1. Al3CuV2 in #99: ML-r2SCAN G 86 GPa
2. Al0.72La0.28O1.19N0.21 glass: ML-r2SCAN+rVV10 (remark: a learned potential made the glass) ρ 4.26 g/cm3
3. Pt2Si (101) [I4/mmm] on top of MgBe2N2 (0001) [P-3m1]: ML-r2SCAN+rVV10 (remark: this method failed a lab check) W_sep 0.97 J/m^2
4. In0.75Al0.25P/In0.5Al0.1875Ga0.3125As on GaAs(001): ML-HSE06+SOC (remark: this method failed a lab check) VBM of In0.75Al0.25P relative to In0.5Al0.1875Ga0.3125As -0.58 eV